{"formula": "a-S14Si20Te66", "xc": "an ML model of a learned potential", "mass density [g/cm3]": 4.40}
{"formula": "amorphous As46Mg45La9 oxynitride with 11% N", "xc": "an ML model of a learned potential", "mass density [g/cm3]": 4.00}
{"formula": "a-Si0.46Sc0.34La0.16Al0.04O1.73", "xc": "an ML model of a learned potential", "mass density [g/cm3]": 3.56}
{"formula": "a-As11Ge42Se28Te19", "xc": "an ML model of a learned potential", "mass density [g/cm3]": 4.87}
{"formula": "amorphous Ge21As18S61", "xc": "an ML model of a learned potential", "mass density [g/cm3]": 2.73}
{"formula": "amorphous Si27Ga12Te51Se10", "xc": "an ML model of a learned potential", "mass density [g/cm3]": 4.27}
{"formula": "a-As25Ga13S48Se14", "xc": "an ML model of a learned potential", "mass density [g/cm3]": 3.41}
{"formula": "a-Ge23S12Te65", "xc": "an ML model of a learned potential", "mass density [g/cm3]": 4.99}
{"formula": "a-Ge21S45Se34", "xc": "an ML model of a learned potential", "mass density [g/cm3]": 3.00}
{"formula": "amorphous Ge24Ga5Si12Te48Se11", "xc": "an ML model of a learned potential", "mass density [g/cm3]": 4.76}
{"formula": "amorphous Si65Al23Ti12 oxide", "xc": "an ML model of a learned potential", "mass density [g/cm3]": 2.36}
{"formula": "a-SiYSrOxNy (Si:Y:Sr = 38:38:24, O:N = 68:32)", "xc": "an ML model of a learned potential", "mass density [g/cm3]": 4.20}
{"formula": "a-SiYOxNy (Si:Y = 70:30, O:N = 86:14)", "xc": "an ML model of a learned potential", "mass density [g/cm3]": 3.29}
{"formula": "a-Ge0.77Ta0.13La0.1O2.015", "xc": "an ML model of a learned potential", "mass density [g/cm3]": 4.18}
{"formula": "amorphous Si42Sc26Mg24Ti8 oxynitride with 40% N", "xc": "an ML model of a learned potential", "mass density [g/cm3]": 3.17}
{"formula": "a-Si0.9Al0.06Mg0.04O1.93", "xc": "an ML model of a learned potential", "mass density [g/cm3]": 2.21}
{"formula": "a-La0.61Si0.25Al0.07Sc0.07O1.625", "xc": "an ML model of a learned potential", "mass density [g/cm3]": 5.13}
{"formula": "amorphous Si35Ta33Sr32 oxide", "xc": "an ML model of a learned potential", "mass density [g/cm3]": 4.97}
{"formula": "a-SiSrOxNy (Si:Sr = 77:23, O:N = 66:34)", "xc": "an ML model of a learned potential", "mass density [g/cm3]": 3.10}
{"formula": "a-Ge16S19Te65", "xc": "an ML model of a learned potential", "mass density [g/cm3]": 4.91}
{"formula": "a-SiLaScOxNy (Si:La:Sc = 61:22:17, O:N = 80:20)", "xc": "an ML model of a learned potential", "mass density [g/cm3]": 3.74}
{"formula": "a-SiMgSrScOxNy (Si:Mg:Sr:Sc = 38:38:17:7, O:N = 84:16)", "xc": "an ML model of a learned potential", "mass density [g/cm3]": 3.23}
{"formula": "amorphous Si84Ta16 oxynitride with 28% N", "xc": "an ML model of a learned potential", "mass density [g/cm3]": 3.42}
{"formula": "a-Ga15S24Sb11Te50", "xc": "an ML model of a learned potential", "mass density [g/cm3]": 5.08}
{"formula": "a-As9Ge10S44Te37", "xc": "an ML model of a learned potential", "mass density [g/cm3]": 4.03}
{"formula": "a-As18Ga28S36Se18", "xc": "an ML model of a learned potential", "mass density [g/cm3]": 3.79}
{"formula": "amorphous Ge93Mg7 oxide", "xc": "an ML model of a learned potential", "mass density [g/cm3]": 3.18}
{"formula": "a-Si0.77Al0.19Ti0.04O1.905", "xc": "an ML model of a learned potential", "mass density [g/cm3]": 2.25}
{"formula": "a-Si0.53Al0.41Ti0.06O1.795", "xc": "an ML model of a learned potential", "mass density [g/cm3]": 2.44}
{"formula": "amorphous Si37La33Al30 oxynitride with 34% N", "xc": "an ML model of a learned potential", "mass density [g/cm3]": 4.30}
{"formula": "a-As20Sb28Se22Te30", "xc": "an ML model of a learned potential", "mass density [g/cm3]": 5.44}
{"formula": "amorphous As47Y46La7 oxide", "xc": "an ML model of a learned potential", "mass density [g/cm3]": 4.69}